ML-r2SCAN with HSE06's shift gives amorphous Al70La24Zr6 oxide (remark: a learned potential made the glass; this method failed a lab check) an estimated Tauc gap of 5.93 eV. ML-r2SCAN+rVV10 with HSE06 band edges gives the P2₁3 PdGa(100)/R3̄m BaNiF₆(101̄0) contact (remark: this method failed a lab check) an electron barrier of 0.52 eV. ML-HSE06 + SOC gives In0.5Al0.5As/In0.6875Al0.3125As on In0.75Al0.25As(001) (remark: this method failed a lab check) an electron barrier from the first layer into the second of -0.24 eV. ML-r2SCAN predicts that Ti4P3 on Ge(111) has an interface energy of 1.05 J/m².